Neither calculated nor measured, every value below is a machine-learned model's estimate of what the named method would find. Some random noise has been added.

Method: surrogate HSE06; property: complex binding energy for neutral pair from neutral constituents (isolated defects minus complex); structure: interstitial Co next to interstitial Zn in 3C-SiC (F-43m); value: 1.9 eV.
If surrogate HSE06 is used for N on O's site next to interstitial Cl in cubic Y2O3 (Ia-3), the resulting binding energy Eb (neutral defects, energy cost of separating the pair) is 0.6 eV.
Surrogate HSE06 | the Sb–B complex (Sb_O–Bᵢ) in monoclinic ZrO₂ (P2₁/c) | pair binding energy for neutral defects (energy released on pairing) | 1.50 eV
Q: What is the surrogate HSE06 E_bind for neutral pair from neutral constituents (isolated defects minus complex) for Sb on Sn's site next to interstitial Ti in alpha-SnO (P4/nmm)? A: 1.47 eV.
Note that the surrogate HSE06 binding energy of the complex (positive if bound) for neutral pair from neutral constituents for the F-Pd pair (F_O–Pd_Al) in θ-alumina (C2/m) is 1.4 eV.
In surrogate HSE06, the binding energy for neutral defects (> 0 is attractive) associated with Li in an interstitial position complexed with Hf in an interstitial position in ZB indium(III) phosphide is about 0.65 eV.
For Te-site F paired with Cd-site Au in zinc-blende CdTe (F4̄3m, no. 216), the complex binding energy (energy released on pairing) for neutral pair from neutral constituents at the surrogate HSE06 level of theory is 1.8 eV.
Turning to Ga on Ge's site next to Sb on Ge's site in rutile GeO2 (P42/mnm), the surrogate HSE06 association energy (neutral pair from neutral constituents, positive means attraction) amounts to 3.6 eV.
Surrogate HSE06 binding energy (drop in energy from two distant neutral defects to one neutral pair) for the 1NN complex of substitutional F on the Se site with an extra N atom on the monolayer in MoSe₂ monolayer: about 0.86 eV.
The surrogate HSE06 data give the association energy (energy released on pairing) for neutral pair from neutral constituents for a silicon-on-oxygen substitution paired with interstitial carbon in cuprite (Cu2O) as 0.75 eV.
